Q: What does ML-r²SCAN give for Co4CuGa11 [P2/m, no. 10]?
A: The net moment is 0.001 μB per atom.